ML-r²SCAN+rVV10 predicts that orthorhombic C2H3CsN8O2 (Amm2, #38) has an electron effective mass of 7.8 m_0.
ML-r²SCAN+U predicts that monoclinic BaF6SrTi (C2/m, #12) has an electron effective mass of 4.0 m_0.
ML-r2SCAN predicts that rhombohedral Ba2O6TeZr (R3m, #160) has an electron effective mass of 0.78 m_0.
ML-r2SCAN gives Mg3Zn3Te6S (Pna21) an electron effective mass of 0.44 m_0.
ML-r²SCAN+rVV10 gives cubic Na3Se4Ta (I-43m, #217) an electron effective mass of 1.09 m_0.
ML-r2SCAN gives orthorhombic Na2O2Pt (Immm, #71) an electron effective mass of 1.07 m_0.
ML-HSE06 with spin-orbit coupling where it matters, over all directions gives hexagonal lithium diselenide (P6_3/mmc, #194) an electron effective mass of 0.29 m_0.
ML-r2SCAN predicts that K5Rb3Mg6As2H22 (Pmm2) has an electron effective mass of 0.57 m_0.
ML-r²SCAN+U predicts that CsCoBe3O8 (P1) has an electron effective mass of 16.7 m_0.
ML-r²SCAN+rVV10 gives Bi2GeTe4 (I-4) an electron effective mass of 0.221 m_0.
ML-r2SCAN predicts that trigonal InMnS3Sc (P-3m1, #164) has an electron effective mass of 1.31 m_0.
ML-r2SCAN predicts that orthorhombic BNaO4Si (Pca2_1, #29) has an electron effective mass of 0.53 m_0.